{"formula": "orthorhombic CoInNb3MnB4", "sg": "Immm, No. 71", "xc": "ML-r2SCAN", "ρ(300 K) [μΩ-cm]": 48}
{"formula": "orthorhombic NiTaP", "sg": "Pnma, No. 62", "xc": "ML-r2SCAN", "ρ(300 K) [μΩ-cm]": 38.3}
{"formula": "rhombohedral GaNi3Te2", "sg": "R3m, No. 160", "xc": "ML-r2SCAN", "ρ(300 K) [μΩ-cm]": 20.8}
{"formula": "orthorhombic Zn2Ac", "sg": "Imma, No. 74", "xc": "ML-PBEsol", "ρ(300 K) [μΩ-cm]": 68}
{"formula": "Ca16Y2Sc3Tl9", "sg": "Pm-3m", "xc": "ML-PBEsol + spin-orbit coupling", "ρ(300 K) [μΩ-cm]": 143}
{"formula": "tetragonal Ga2Ru2Ti", "sg": "I4/mmm, No. 139", "xc": "ML-PBEsol", "ρ(300 K) [μΩ-cm]": 18.6}
{"formula": "hexagonal Sn8Y7LaLi7Na", "sg": "P6/mmm, No. 191", "xc": "ML-PBEsol + spin-orbit coupling", "ρ(300 K) [μΩ-cm]": 67}
{"formula": "tetragonal Co2BaN2", "sg": "I4/mcm, No. 140", "xc": "ML-r2SCAN", "ρ(300 K) [μΩ-cm]": 46.1}
{"formula": "trigonal Al4AgLi", "sg": "P-3m1, No. 164", "xc": "ML-r2SCAN", "ρ(300 K) [μΩ-cm]": 8.4}
{"formula": "hexagonal CoSnW2", "sg": "P6_3/mmc, No. 194", "xc": "ML-PBEsol", "ρ(300 K) [μΩ-cm]": 43.4}
{"formula": "tetragonal Rh4NbLa2As3", "sg": "P-4m2, No. 115", "xc": "ML-r2SCAN", "ρ(300 K) [μΩ-cm]": 114}
{"formula": "orthorhombic W7MoNb8Zr8", "sg": "Cmcm, No. 63", "xc": "ML-PBEsol", "ρ(300 K) [μΩ-cm]": 45.3}